## CaIr(PO$_{4}$)$_{2}$ (C2/m)
ML-r2SCAN shifted to the HSE06 gap results
estimated absorption threshold measured from the band-gap energy: 0.113 eV

## CuScSiSe$_{4}$ (I-4)
ML-r2SCAN+rVV10 shifted to the HSE06 gap results
estimated absorption threshold measured from the band-gap energy: 0.194 eV

## AgSbOF$_{4}$ (P2$_{1}$/c)
ML-r2SCAN shifted to the HSE06 gap results
estimated absorption threshold measured from the band-gap energy: 0.437 eV

## YAuO2 (C2/m)
ML-r2SCAN shifted to the HSE06 gap + spin-orbit coupling results
estimated absorption threshold measured from the band-gap energy: 0.114 eV

## Na$_{4}$PuF$_{8}$ (Pnma)
ML-r2SCAN shifted to the HSE06 gap results
estimated absorption threshold measured from the band-gap energy: 1.101 eV

## Ba$_{2}$SiSb$_{2}$P$_{2}$Se$_{10}$ (Pm)
ML-r2SCAN+rVV10 shifted to the HSE06 gap results
estimated absorption threshold measured from the band-gap energy: 0.248 eV

## Ba2CoF7 (Pnma)
ML-r2SCAN+U shifted to the HSE06 gap results
estimated absorption threshold measured from the band-gap energy: 0.076 eV

## MgIr2Se4 (Fd-3m)
ML-r2SCAN shifted to the HSE06 gap results
estimated absorption threshold measured from the band-gap energy: 0.173 eV

## Ra$_{10}$RuS$_{3}$O$_{20}$ (Pmm2)
ML-r2SCAN shifted to the HSE06 gap results
estimated absorption threshold measured from the band-gap energy: 0.502 eV

## Rb$_{2}$TlAlBr$_{6}$ (R3)
ML-r2SCAN+rVV10 shifted to the HSE06 gap results
estimated absorption threshold measured from the band-gap energy: 0.175 eV

## SrAl$_{4}$Se$_{7}$ (C2/c)
ML-r2SCAN shifted to the HSE06 gap results
estimated absorption threshold measured from the band-gap energy: 0.404 eV

## Na$_{3}$N (P6$_{3}$/mmc)
ML-r2SCAN shifted to the HSE06 gap results
estimated absorption threshold measured from the band-gap energy: 0.116 eV